At the ML-DFT-r2SCAN level, YAu on GaN(0001) shows an interfacial energy σ of 0.63 J m⁻².

At the ML-DFT-r2SCAN level, a film of Gd3Si5 on ZnS(001) shows an interfacial energy σ of -0.63 J m⁻².